ML-HSE06+SOC gives the interface of Ge with In₀.₁₂₅Al₀.₃₁₂₅Ga₀.₅₆₂₅As₀.₇₅P₀.₂₅ on GaAs₀.₂₅P₀.₇₅(110) (remark: this method failed a lab check) a CBM of the second layer relative to the first layer of 0.2 eV.

ML-r2SCAN on a learned potential's paths predicts that Ba migration by the vacancy mechanism in Ba3TlGe2 (space group Pnma) (path: the easiest) has a migration energy of 0.6 eV.

ML-r2SCANh gives cubic Ba₂CaSeO₆ (space group Fm3̄m, no. 225) a static εr of 15.

ML-r2SCAN+rVV10 gives the PtTe₂/monolayer ZrSe₃ contact a Wad (unrelaxed) of 0.4 J/m^2.

ML-r2SCAN gives KLiPaS3 (space group Cmmm) (remark: without LO-TO splitting) a highest-frequency Γ mode without LO–TO splitting of 393 cm⁻¹.

ML-r2SCAN+rVV10 gives monoclinic NbOF₃ (space group Pc, no. 7) (at 300 K) an isotopically pure κph of 2.3 W/mK.

ML-r2SCAN+rVV10 predicts that the (101̄2) surface of hexagonal CaPtGe (space group P6₃/mmc, no. 194) has an electron work function of 3.7 eV.

an ML model of a dielectric-dependent hybrid+SOC gives the interface of PbZr₀.₂₅Ge₀.₇₅O₃ with PbGeO₃ on La₀.₅Y₀.₅Al₀.₂₅Lu₀.₇₅O₃(001) (remark: this method failed a lab check) a VBM of the first layer relative to the second layer of -0.1 eV.

ML-r2SCAN+rVV10 gives orthorhombic HgPbO₃ (space group Fmm2, no. 42) (remark: without LO-TO splitting) a highest-frequency Γ mode without LO–TO splitting of 575 cm⁻¹.

ML-r2SCAN gives Co₃Hf on amorphous SiO₂ (remark: a learned potential made the glass; this method failed a lab check) an effective work function (EWF) of 4.0 eV.

ML-r2SCAN+rVV10 gives the Zn(101̄0)/monolayer BiOI contact a Wad (unrelaxed) of 0.3 J/m^2.

ML-r2SCAN predicts that trigonal NiAu₂Sb₆ (space group P3̄1m, no. 162) has a ΔEf of 0.0 eV per atom.